Surrogate-model predictions for real and hypothetical materials (not first-principles results):

Task: estimate the ML-r2SCAN with HSE06 band edges result for a TiPt8/AlN(10-10) Schottky junction (remark: this method failed a lab check).
Answer: φBn 3.07 eV

Task: estimate the ML-r2SCAN with HSE06 band edges result for a CaAg/GaN(10-10) Schottky junction (remark: this method failed a lab check).
Answer: φBn 1.09 eV

Task: estimate the ML-r2SCAN with HSE06 band edges result for a HfAl3/CdZnTe2(001) Schottky junction (remark: this method failed a lab check).
Answer: φBn 0.59 eV

Q: What does ML-r2SCAN with HSE06 band edges give for a ZrAs/GaN(0001) Schottky junction (remark: this method failed a lab check)?
A: The φBn is 0.84 eV.

Q: What does ML-r2SCAN with HSE06 band edges give for a V3Pd/β-Ga2O3(001) Schottky junction (remark: this method failed a lab check)?
A: The φBn is 0.03 eV.

Task: estimate the ML-r2SCAN with HSE06 band edges result for a Ni3Sn4/Si(110) Schottky junction, with interfacial Be (remark: this method failed a lab check).
Answer: φBn 0.60 eV

Q: What does ML-r2SCAN with HSE06 band edges give for a PdAs2/F-terminated diamond(111) Schottky junction (remark: this method failed a lab check)?
A: The φBn is 1.23 eV.

Q: What does ML-r2SCAN with HSE06 band edges give for Zr2Cu on diamond(110) (remark: this method failed a lab check)?
A: The φBn is 4.36 eV.

Q: What does ML-r2SCAN with HSE06 band edges give for MnB on Si(110) (remark: this method failed a lab check)?
A: The φBn is 0.46 eV.

Q: What does ML-r2SCAN with HSE06 band edges give for a ZrVSi/3C-SiC(001) Schottky junction (remark: this method failed a lab check)?
A: The φBn is 0.39 eV.

Q: What does ML-r2SCAN with HSE06 band edges give for a PtSi/H-terminated diamond(001) Schottky junction (remark: this method failed a lab check)?
A: The φBn is 4.90 eV.

Task: estimate the ML-r2SCAN with HSE06 band edges result for Be4B on InAlP2(001) (remark: this method failed a lab check).
Answer: φBn 0.88 eV

Task: estimate the ML-r2SCAN with HSE06 band edges result for a PdCu3/Ge(001) Schottky junction (remark: this method failed a lab check).
Answer: φBn 0.58 eV

Task: estimate the ML-r2SCAN with HSE06 band edges result for a CuGa2/CdSe(000-1) Schottky junction (remark: this method failed a lab check).
Answer: φBn -0.06 eV

Task: estimate the ML-r2SCAN with HSE06 band edges result for TiZn2 on 6H-SiC(000-1) (remark: this method failed a lab check).
Answer: φBn 1.08 eV

Task: estimate the ML-r2SCAN with HSE06 band edges result for an YGe/β-Ga2O3(001) Schottky junction (remark: this method failed a lab check).
Answer: φBn -0.07 eV

Task: estimate the ML-r2SCAN with HSE06 band edges result for an Ag3Sb/ZnO(0001) Schottky junction (remark: this method failed a lab check).
Answer: φBn -0.24 eV

Task: estimate the ML-r2SCAN with HSE06 band edges result for a TiNi2Ga/Ge(111) Schottky junction (remark: this method failed a lab check).
Answer: φBn 0.44 eV

Task: estimate the ML-r2SCAN with HSE06 band edges result for a PdCu/6H-SiC(0001) Schottky junction (remark: this method failed a lab check).
Answer: φBn 1.35 eV

Task: estimate the ML-r2SCAN with HSE06 band edges result for a Pt3In/F-terminated diamond(111) Schottky junction (remark: this method failed a lab check).
Answer: φBn 1.08 eV

Task: estimate the ML-r2SCAN with HSE06 band edges result for a WIr3/BeTe(001) Schottky junction (remark: this method failed a lab check).
Answer: φBn 2.20 eV

Task: estimate the ML-r2SCAN with HSE06 band edges result for a WGe2/4H-SiC(000-1) Schottky junction (remark: this method failed a lab check).
Answer: φBn 1.67 eV

Task: estimate the ML-r2SCAN with HSE06 band edges result for Hf3Rh5 on Si(111), with segregated As (remark: this method failed a lab check).
Answer: φBn 0.49 eV

Task: estimate the ML-r2SCAN with HSE06 band edges result for HfC on Ge(001) (remark: this method failed a lab check).
Answer: φBn 0.46 eV

Task: estimate the ML-r2SCAN with HSE06 band edges result for a Lu3Si5/AlGaN2(10-10) Schottky junction (remark: this method failed a lab check).
Answer: φBn 1.54 eV

Q: What does ML-r2SCAN with HSE06 band edges give for VSi2 on c-BN(001) (remark: this method failed a lab check)?
A: The φBn is 2.99 eV.

Q: What does ML-r2SCAN with HSE06 band edges give for a La3In/β-Ga2O3(010) Schottky junction (remark: this method failed a lab check)?
A: The φBn is 0.07 eV.

Task: estimate the ML-r2SCAN with HSE06 band edges result for a TaRh3/β-Ga2O3(-201) Schottky junction (remark: this method failed a lab check).
Answer: φBn 0.33 eV

Q: What does ML-r2SCAN with HSE06 band edges give for a MoSi2/AlGaN2(000-1) Schottky junction (remark: this method failed a lab check)?
A: The φBn is 0.77 eV.

Q: What does ML-r2SCAN with HSE06 band edges give for Zr2Rh on F-terminated diamond(110) (remark: this method failed a lab check)?
A: The φBn is 0.77 eV.

Task: estimate the ML-r2SCAN with HSE06 band edges result for Ca3Au on diamond(001) (remark: this method failed a lab check).
Answer: φBn 4.35 eV

Q: What does ML-r2SCAN with HSE06 band edges give for an Au5Sn/InAlP2(001) Schottky junction (remark: this method failed a lab check)?
A: The φBn is 1.30 eV.